According to ML-DFT (r2SCAN), the Mo host with Ti solute at T = 600 K has a Gibbs free energy of grain boundary segregation of -0.10 eV. According to ML-DFT (r2SCAN), Mg3Sn on amorphous Al2O3 (remark: a learned potential made the glass) has a rigid work of separation of 1.59 J/m2. At the ML-r2SCAN with HSE06 band edges level, the CuGa2–InP(001) interface (remark: this method failed a lab check) shows an n-type Schottky barrier of 0.41 eV. At the ML-DFT (r2SCAN) level, K2BeSnSe4 [I-4] (at 300 kelvin) shows a lattice thermal conductivity κ_pure of isotopically pure material of 0.77 W m-1 K-1. According to ML-DD-RSH-CAM, W3Se5S [Cmc21] has an estimated E_gap of 1.42 eV. At the ML-r2SCAN+rVV10 with HSE06 band edges level, monolayer α-In2Se3 (tetrahedral In down) on CoSi2(110) (remark: this method failed a lab check) shows an n-type Schottky barrier of 0.42 eV. At the ML-DFT (r2SCAN) level, Re3Lu on amorphous HfSiO4 (remark: a learned potential made the glass) shows a rigid work of separation of 2.30 J/m2. At the ML-DFT (r2SCAN) level, amorphous Al28Bi28Zr23Si21 oxide (remark: a learned potential made the glass) shows a total dielectric constant (electronic + ionic) of 14.7. According to ML-DFT (r2SCAN), SrAcTiAl4N3O18 [P-1] has an electron effective mass of 17.9 mₑ. At the ML-DFT (r2SCAN) level, a-Se0.52In0.26Ag0.18Si0.04 (remark: a learned potential made the glass) shows a total dielectric constant (electronic + ionic) of 17.8. At the ML-DFT (r2SCAN) level, the (02-21) surface of Ca2La3Pr3Tm2Ru4 [R3] shows a WF of 2.67 eV. According to ML-DFT (r2SCAN), Mg3AlZn4Ag20 [Cmcm] has an intrinsic resistivity at 300 K of 6.4 μΩ-cm. According to ML-DFT (r2SCAN), the PtGe–InGaP2(001) interface has an interface energy E_int of 0.66 J/m2. At the ML-r2SCAN+U level, InAlVF6 [P312] shows a shear modulus of elasticity of 13.1 GPa. At the ML-DFT (r2SCAN) level, MgTa2O6 [R3] shows an electron effective mass of 1.85 mₑ. At the ML-r2SCAN+rVV10 level, RbO(001) (Immm) on top of RuAl2(111) (Fddd) (remark: this method failed a lab check) shows a work of separation per unit area of 0.39 J/m2. At the ML-r2SCAN+rVV10 level, Te and Zn on each other's sites in CsZnCrTe3 [P2_1/m] (charge: 0) shows an energy required to interchange two atoms on nearby lattice sites of 3.20 eV. At the ML-DFT (r2SCAN) level, Sc2TiMnCr16O48 [C2] shows a high-frequency dielectric constant ε_∞ of 4.58. At the ML-r2SCAN+rVV10 level, a Mo(110) coating on ReB2(10−10) (remark: this method failed a lab check) shows an interface separation energy of 5.57 J/m2. At the ML-DFT (r2SCAN) level, RbZn3CdB3O9 [P2/c] shows a clamped-ion permittivity ε_∞ computed with the r2SCAN functional of 2.96. At the ML-r2SCAN+rVV10 with HSE06 band edges level, a F dopant on a Se site in HfSe2 [P-3m1] (remark: further charges may be stable) shows a transition level ε(0/+) measured from the VBM of 1.14 eV. At the ML-DFT (r2SCAN) level, Ti3In2Si3Bi2O18 [P21] shows an electron effective mass of 4.6 mₑ. According to ML-r2SCAN+rVV10 with HSE06 band edges, ZnAs(001) (Pbca) on a SnF4(001) (I4/mmm) substrate has a valence band lineup (film measured from the substrate) of 5.30 eV. According to ML-DFT (r2SCAN), Ga2NiIn4 [Cmmm] has a bulk modulus B of 60 GPa.